Estimated by a model fitted to DFT

interface between platinum(001) and hafnium disilicide (101) by ML-r2SCAN+rVV10 (remark: this method has passed no lab check, and failed one on pairs that react) => work of separation 4.87 J/m²
cubic LuMg(110)/B1 magnesium oxide (100) interface by ML-r2SCAN+rVV10 (remark: this method failed a lab check: work of separation) => work of separation 0.97 J/m²
Cmc21 HfGeTe4(010) on F-43m CdTe(110) by ML-r2SCAN+rVV10 => work of separation 0.16 J/m²
interface between aluminum(111) and YB-terminated yttrium diboride (11−21) by ML-r2SCAN+rVV10 (remark: this method has passed no lab check, and failed one on pairs that react) => work of separation 2.28 J/m²
hexagonal magnesium diboride (0001)/trigonal Ti3O(10-11) interface by ML-r2SCAN+rVV10 => work of separation 7.28 J/m²
hexagonal magnesium(0001)/monoclinic AlWO4(20-1) interface by ML-r2SCAN+rVV10 (remark: this method failed a lab check: work of separation) => work of separation 1.81 J/m²
cubic Cu3Au(111)/tetragonal CoPt(001) interface by ML-r2SCAN+rVV10 => work of separation 3.36 J/m²
cubic SrHg(100)/orthorhombic lanthanum indate (100) interface by ML-r2SCAN+rVV10 (remark: this method failed a lab check: work of separation) => work of separation 1.77 J/m²
Fm-3m ThP(100) on P63/mmc InSe(0001) by ML-r2SCAN+rVV10 (remark: this method failed a lab check: work of separation) => work of separation 0.62 J/m²
cubic LaNi2(111)/cubic yttrium hexaboride (111) interface by ML-r2SCAN+rVV10 => work of separation 2.13 J/m²
orthorhombic TcP3(100)/monoclinic magnesium tungstate (010) interface by ML-r2SCAN+rVV10 => work of separation 0.35 J/m²
Pm-3n W(100) on Fd-3m C(100) by ML-r2SCAN+rVV10 (remark: this method failed a lab check: work of separation) => work of separation 4.69 J/m²